Estimated by a model fitted to DFT

ML-estimated HSE06 gives the Y-As pair (Y_Ga–As_Ga) in wurtzite gallium(III) nitride an E_bind (energy cost of separating the pair) for (As_Ga-Y_Ga)⁰ formed from As_Ga⁰ + Y_Ga⁰ of 0.34 eV.